Predictions of a model fitted to DFT for known or invented materials (not first-principles results)

Cu2ZnSiSe3S (space group P-1) / ML-r2SCAN+rVV10 / mean lattice thermal conductivity with one isotope of each element at 300 K by the Boltzmann equation in r2SCAN: 4.7 W/(m K)
P6/mmm YSi₂ (101̄0) contact to F4̄3m BN (100), fit 2 / ML-r2SCAN+rVV10 with HSE06 band edges (remark: this method failed a lab check) / electron barrier: 3.07 eV
In0.375Ga0.625P/Si0.03125Ge0.96875 on Zn0.25Mg0.75S(001) / ML-HSE06 + spin-orbit coupling (remark: this method failed a lab check) / electron barrier from the first layer into the second: -0.19 eV
Lu₄Zn (space group C2/m) / ML-DFT-r2SCAN / resistivity at 300 K: 86 μΩ cm
InₓAl₁₋ₓAs (x = 0.5)–AlSb heterointerface, coherently strained to (110)-oriented In₀.₉₃₇₅Ga₀.₀₆₂₅P / ML-HSE06 + spin-orbit coupling (remark: this method failed a lab check) / electron barrier from the first layer into the second: 0.18 eV
tellurium (space group C2/m), dilute P dopant / ML-r2SCAN+rVV10 / heat of solution from its element: 0.43 eV
Ca3Al2As4 (space group C2/c), (110) surface, from the bulk band edges / ML-r2SCAN+rVV10 / ionization potential: 3.82 eV
CrMoO2 (space group P2/c), (001) surface / ML-BEEF-vdW, on RPBE's structures / adsorption energy of N by BEEF-vdW: -0.21 eV
Os2TeCl2 (space group R-3m) / ML-r2SCAN+rVV10 / formation energy: -0.20 eV per atom
Y₃In₂Cu₂₀Ni₁₀ (space group I4/mmm), (101) face / ML-DFT-r2SCAN / surface energy: 1.70 J/m²
amorphous Sc42Al38Zr20 oxide / ML-r2SCAN with HSE06's shift (remark: a learned potential made the glass; this method failed a lab check) / predicted Tauc gap: 5.47 eV
LaAgO₂ (space group R3̄m) / ML-DFT-r2SCAN / electronic permittivity: 4.39
bismuth oxide fluoride (space group P4₂/mcm) / ML-r2SCAN+rVV10 / bulk modulus: 101 GPa
amorphous W73Si27 oxide / ML-DFT-r2SCAN (remark: a learned potential made the glass) / static dielectric constant: 8.6
PdZr15O32 (space group P1) / ML-DFT-r2SCAN / hole mass: 6.8 m_e
GaTiAsO6 (space group P-1) / ML-DFT-HSE06 / electronic permittivity: 4.45
amorphous Al2O3 on AlGaAs2 / ML-r2SCAN with hybrid band edges (remark: a learned potential made the glass; this method failed a lab check) / electron barrier: 1.37 eV
4H-SiC (0001̄) covered by MoNi₄ / ML-DFT-r2SCAN / interface energy: 1.22 J/m²
CaScClO₆ (space group P312) / ML-DFT-r2SCAN / hole mass: 5.8 m_e
Hf6Ti2TeC4Se3 (space group P-6m2) / ML-DFT-r2SCAN / plasma frequency: 2.66 eV
Cu₁₈Be₁₁Sn₉AsHS₃₉ (space group P1), neutral missing beryllium atom, under beryllium-rich conditions / ML-DFT-r2SCAN / formation energy: 1.84 eV
amorphous Ti93Al7 oxynitride with 19% N / ML-r2SCAN+rVV10 (remark: a learned potential made the glass) / Young's modulus: 148 GPa
Al₇H₂O₇Br₅ (space group R3) / ML-DFT-HSE06 / predicted band gap: 5.43 eV
I4/mmm In(001) on P63/mmc Al5C3N(0001) / ML-r2SCAN+rVV10 with HSE06 band edges (remark: this method failed a lab check) / electron barrier: 0.70 eV
WSn amorphous alloy (atomic ratio W:Sn = 63:37) / ML-DFT-r2SCAN (remark: a learned potential made the glass; the modulus is about 15% above a fully relaxed glass's) / Young's modulus: 109 GPa
Zr₄PdN₂ (space group Cmcm) / ML-DFT-r2SCAN / bulk modulus: 188 GPa
a-GaS (atomic ratio Ga:S = 44:56) / ML-r2SCAN+D3 (remark: a learned potential made the glass) / formation energy: -0.79 eV/atom
Mg₄Ti₆Cr₉Ru₃ (space group Pm3̄m), (111) face / ML-DFT-r2SCAN / adsorption energy of H by r2SCAN: -1.03 eV
Ni (001)/Sn-terminated Zr₂SnC (0001) interface / ML-r2SCAN+rVV10 (remark: this method failed a lab check) / work of separation: 3.58 J/m²
Ra2BiSbO6 (space group C2/m) / ML-DFT-r2SCAN / static dielectric constant: 34.5
Mg₉Al₅In₈Sn₅Ge₄Rh₂ (space group P3̄m1) / ML-DFT-r2SCAN / bulk modulus: 59 GPa
Pa₂Ni₉P (space group P6̄m2), (112̄1) face / an ML model of the study of adsorption in HSE06 (starting from r2SCAN's structures) / adsorption energy of CO by HSE06: -2.04 eV